Values estimated by a neural network for materials that may not exist.

Within ML-r2SCAN meta-GGA, ZnBi2 in Pna21 is found to have an intensity of the strongest IR band of 46 km/mol. Within ML-r2SCAN meta-GGA, Zr3Cu3Ni2 in #193 is found to have an absorption cross section per unit volume of a small sphere in water from 400 to 700 nm of 14 μm²/μm³. Cs3Li3Pd3Br4Cl8 in #160 was studied in ML-r2SCAN+rVV10 shifted to the HSE06 gap, where its direct absorption onset at α = 1 μm⁻¹ equals 3.1 eV. Sr(OH)Br in C2/m was studied in ML-r2SCAN meta-GGA, where its electron effective mass for density of states calculations equals 0.4 m_0. La5Ag2Zn in I4/mcm was studied in ML-r2SCAN meta-GGA, where its ⟨ε2^inter⟩ (800–2500 nm) equals 55. Within ML-r2SCAN meta-GGA, Ca5Au2O8 in I4/mmm is found to have a ΘD from the first moment of the phonon DOS of 593 K. Within ML-r2SCAN+rVV10, a tetragonal BaZrN2(001)/monoclinic MnPS3(001) stack is found to have a shortest film–substrate distance of 3.3 Å. Within ML-r2SCAN meta-GGA, SrZrSi2Ni2 in #88 is found to have a F_vib(100 K) of 34 meV atom⁻¹. Within ML-r2SCAN meta-GGA, Ni6CuZnN2 in #221 is found to have an E_coh with spin-orbit coupling of 4.3 eV per atom. Ce3CoCu in #6 was studied in ML-r2SCAN meta-GGA, where its Debye temperature (ΘD) equals 179 K. Within ML-r2SCAN+rVV10, a β-W(110)/orthorhombic SrSn(111) stack is found to have a contact potential of 1.1 eV. Ni4TiTa3O12 in #8 was studied in ML-r2SCAN meta-GGA, where its atomic volume equals 11 A^3/atom.